Estimates for ideal, clean interfaces

* emplectite BiCuS2(001) with a hexagonal CuS(0001) overlayer: surrogate r2SCAN+rVV10 (remark: this method failed a lab check: work of separation) ideal work of separation (W_sep) 0.9 J m⁻²
* Pnma NiGe(001) on I41/amd SrCu2O2(100): surrogate r2SCAN+rVV10 (remark: this method failed a lab check: work of separation) ideal work of separation (W_sep) 1.6 J m⁻²
* tetragonal AgTaF6(001) with a cubic Bi4Si3O12(110) overlayer: surrogate r2SCAN+rVV10 ideal work of separation (W_sep) 0.6 J m⁻²
* Ce(111)/orthorhombic perovskite-structured LaGaO3(100): surrogate r2SCAN+rVV10 (remark: this method failed a lab check: a work of adhesion's change between two substrates) separation work 2.5 J m⁻²
* cubic YH2(110) with a CrB-type NiB(111) overlayer: surrogate r2SCAN+rVV10 ideal work of separation (W_sep) 2.2 J m⁻²
* TiAl3-type NbGa3(101) with a monoclinic TaSb2(001) overlayer: surrogate r2SCAN+rVV10 ideal work of separation (W_sep) 2.7 J m⁻²
* cubic CsH(100) with a face-centered cubic Pt(100) overlayer: surrogate r2SCAN+rVV10 (remark: this method failed a lab check: work of separation) ideal work of separation (W_sep) 2 J m⁻²
* cubic perovskite RbGeI3(100) with an orthorhombic Sb2S3(100) overlayer: surrogate r2SCAN+rVV10 ideal work of separation (W_sep) 0.3 J m⁻²
* β-TeO3(01-12) with an orthorhombic SnS(100) overlayer: surrogate r2SCAN+rVV10 ideal work of separation (W_sep) 1.7 J m⁻²
* Pm-3n Nb3Ge(100) on Cmcm Nb2B3(010): surrogate r2SCAN+rVV10 ideal work of separation (W_sep) 4.3 J m⁻²
* rhombohedral BaSnF6(11-20) with a trigonal Sc2C(01-11) overlayer: surrogate r2SCAN+rVV10 (remark: this method failed a lab check: work of separation) ideal work of separation (W_sep) 3.5 J m⁻²
* cubic SrPd2(111) with a rhombohedral Y2C(0001) overlayer: surrogate r2SCAN+rVV10 ideal work of separation (W_sep) 1.8 J m⁻²